Estimates for ideal, clean interfaces

formula & method & remark & result \\
\hline
VH2 (110) deposited on YAlO3 (001) & estimated r2SCAN+rVV10 & this method failed a lab check: work of separation & work per unit area to separate the interface into two free surfaces 1.75 J/m^2 \\
ScB12 (110) deposited on TiO2 (101) [I4_1/amd] & estimated r2SCAN+rVV10 & this method failed a lab check: work of separation & work per unit area to separate the interface into two free surfaces 1.75 J/m^2 \\
I41md NbAs(101) on R-3m RbDyO2(0001) & estimated r2SCAN+rVV10 & this method failed a lab check: work of separation & work per unit area to separate the interface into two free surfaces 0.48 J/m^2 \\
P63/mmc Ru(0001) on Pm-3m BaZrO3(110) & estimated r2SCAN+rVV10 & this method failed a lab check: work of separation & work per unit area to separate the interface into two free surfaces 1.6 J/m^2 \\
TiSi2 (111) [Fddd] deposited on SrCaGe (100) & estimated r2SCAN+rVV10 & this method failed a lab check: work of separation & work per unit area to separate the interface into two free surfaces 1.29 J/m^2 \\
I-42m Cu2ZnSiTe4(110) on Fd-3m C(110) & estimated r2SCAN+rVV10 & - & work per unit area to separate the interface into two free surfaces 1.1 J/m^2 \\
CoAl (110) bonded to B2O3 (01−11) & estimated r2SCAN+rVV10 & this method failed a lab check: a work of adhesion's change between two substrates & reversible work per unit area to separate the interface into two free surfaces 0.42 J/m^2 \\
MgSe (100) deposited on BaO2 (001) & estimated r2SCAN+rVV10 & - & work per unit area to separate the interface into two free surfaces 0.87 J/m^2 \\
CuTe (001) deposited on Pd4S (001) & estimated r2SCAN+rVV10 & - & work per unit area to separate the interface into two free surfaces 1.63 J/m^2 \\
Fd-3m YIr2(111) on P-3m1 PtTe2(0001) & estimated r2SCAN+rVV10 & - & work per unit area to separate the interface into two free surfaces 2.14 J/m^2 \\
YbHg (110) deposited on WB2 (10-12) & estimated r2SCAN+rVV10 & - & work per unit area to separate the interface into two free surfaces 2.46 J/m^2 \\
Fm-3m ThGe(100) on Fd-3m Si(100) & estimated r2SCAN+rVV10 & this method failed a lab check: work of separation & work per unit area to separate the interface into two free surfaces 1.78 J/m^2 \\
InTe (111) deposited on LaB6 (111) & estimated r2SCAN+rVV10 & - & work per unit area to separate the interface into two free surfaces 0.82 J/m^2 \\
AgMg (110) bonded to Ca-ended CaZrO3 (010) & estimated r2SCAN+rVV10 & this method failed a lab check: a work of adhesion's change between two substrates & reversible work per unit area to separate the interface into two free surfaces 0.99 J/m^2 \\
Pt (111) bonded to Si-ended Mo5Si3 (110) & estimated r2SCAN+rVV10 & this method has passed no lab check, and failed one on pairs that react & reversible work per unit area to separate the interface into two free surfaces 4.3 J/m^2 \\
GaP (111)A deposited on MgBr2 (0001) & estimated r2SCAN+rVV10 & - & work per unit area to separate the interface into two free surfaces 0.27 J/m^2 \\
I41/amd Sn(100) on Fddd TiGe2(010) & estimated r2SCAN+rVV10 & - & work per unit area to separate the interface into two free surfaces 1.29 J/m^2 \\
Pd4Se (100) deposited on WN (0001) & estimated r2SCAN+rVV10 & - & work per unit area to separate the interface into two free surfaces 4.98 J/m^2 \\
LaMg2 (111) deposited on Ag (100) & estimated r2SCAN+rVV10 & - & work per unit area to separate the interface into two free surfaces 2.15 J/m^2 \\
cubic CsPbBr3 (110) deposited on BaO (100) & estimated r2SCAN+rVV10 & - & work per unit area to separate the interface into two free surfaces 0.29 J/m^2 \\
Mo3Si (100) deposited on IrF3 (10-14) & estimated r2SCAN+rVV10 & this method failed a lab check: work of separation & work per unit area to separate the interface into two free surfaces 4.19 J/m^2 \\
Ce (001) bonded to Ta-ended tungsten carbide-type TaN (0001) & estimated r2SCAN+rVV10 & this method has passed no lab check, and failed one on pairs that react & reversible work per unit area to separate the interface into two free surfaces 3.5 J/m^2 \\
Sb2TeSe2 (0001) deposited on InP (111)B & estimated r2SCAN+rVV10 & - & work per unit area to separate the interface into two free surfaces 0.34 J/m^2 \\
V3Sb (110) deposited on Li2ZrF6 (10-10) & estimated r2SCAN+rVV10 & this method failed a lab check: work of separation & work per unit area to separate the interface into two free surfaces 0.86 J/m^2 \\